Learned estimates of DFT results for real and hypothetical materials (not calculations).

According to ML-HSE06, the point defect Tm(In) in InAl2Sb3 (Pnna, orthorhombic) (remark: further charges may be stable; 4f levels left out) has a (0/1+) defect level above the top of the valence band of 0.01 eV.

At the ML-r2SCAN with HSE06 band edges level, N on O's site in GaAlO3 (C2/m) (remark: further charges may be stable) shows a (0/1+) defect level above the top of the valence band of 1.40 eV.